Cu3NbSe3S [R3m] by ML-r²SCAN => optical permittivity ε_opt 6.69
Zn0.8125Cd0.1875S0.1875Se0.8125/AlAsP (P content 81.25%) heterostructure on Si0.28125Ge0.59375Sn0.125(001) by ML-HSE06 + SOC (remark: this method failed a lab check) => conduction band offset (AlAs0.1875P0.8125 relative to Zn0.8125Cd0.1875S0.1875Se0.8125) -0.10 eV
Ba2SrWO6 [R-3] by ML-HSE06 => optical permittivity ε_opt 3.89
Cu with N in solid solution (700 K) by ML-r²SCAN => segregation free energy at grain boundaries (ΔF_seg) -0.59 eV
rhombohedral Sb [R-3m], dilute Sn solute by ML-r²SCAN+rVV10 => E_sol relative to the pure solute element 0.05 eV
rhombohedral Au2TbCa3As4(10-14) [R-3m] by ML-r²SCAN => surface energy 0.68 J/m2
Ir(111)/CrB-type VB(111) by ML-r²SCAN+rVV10 (remark: this method failed a lab check) => work of separation W_sep 5.33 J/m2
melt-quenched amorphous ZnO–K2O–In2O3–B2O3 (51.9 mol% ZnO, 19.3 mol% K2O, 17 mol% In2O3, 11.9 mol% B2O3) by ML-r²SCAN+rVV10 (remark: a learned potential made the glass) => formation energy per atom -1.90 eV/atom